{"formula": "ordered Hf0.25Ti0.75N", "sg": "P6_3/mmc", "xc": "ML-DFT (r2SCAN)", "bulk modulus B0 [GPa]": 285}
{"formula": "Ca3 Si4 Ta1 Zn12", "sg": "R-3", "xc": "ML-DFT (r2SCAN)", "bulk modulus B0 [GPa]": 82}
{"formula": "Al1 Bi3 O8", "sg": "P-4m2", "xc": "ML-r²SCAN+U", "bulk modulus B0 [GPa]": 131}
{"formula": "Mn13 Sc1", "sg": "Fm-3c", "xc": "ML-DFT (r2SCAN)", "bulk modulus B0 [GPa]": 69}